Estimates, from a fitted model

# ML-estimated formation energy [eV atom⁻¹]; ML-estimated melting point [K]; ML-estimated hardness [HV]
Cd2As6 is -0.04 890 275
Na6MgSeO7 is -1.88 1200 318
magnesium scandium fluoride (MgScF5) is -4.06 1400 366
CdMg24Pr6 is -0.14 960 214
Er2Al is -0.38 1300 278
cesium niobium oxide (Cs3NbO4) is -2.39 1300 176
cerium arsenide (Ce4As3) is -1.43 2100 406
manganese samarium nitride (Mn4.8Sm1.2N5.4) is -0.74 1700 1027
Se0.91Te0.09 is 0.01 530 84
Fe2.77Ge0.23O4 is -1.70 1700 854
LuCl3O12 (#176) is -0.63 500 157
tin phosphide (Sn3P2) is -0.14 780 183
Ti2Si is -0.72 2400 1465
copper molybdenum oxide (Cu2Mo3O8) is -1.66 1400 891
Ru11Sc20 is -0.50 1600 357
SrTm12O19 is -3.90 2500 919
Tb2S4O11 is -2.20 830 320
Te3Rh is -0.37 1300 344
Zn2Sr3I4Br6 is -1.78 790 66
La-Gd compound La3Gd is -0.05 1200 54
Ga5S6 is -0.99 1200 281
Al-V-Pt compound AlVPt2 is -0.67 1800 511
I41/a LiTcO4 is -1.70 720 244
copper carbide (Cu2C) is 0.46 1300 657
IF3 is -1.33 350 168
ScAu3 is -0.63 1700 258
Cs3Sb2Br3.5I5.5 (#164) is -1.10 880 51
MgH8MoO8 (#14) is -1.45 550 171
CaSrSi2O6 is -3.41 1800 644
molybdenum fluoride (MoF4) is -2.50 660 362
EuISe is -1.79 1300 145
cesium lithium iron oxide (Cs2Li5Fe7O14) is -1.90 1500 384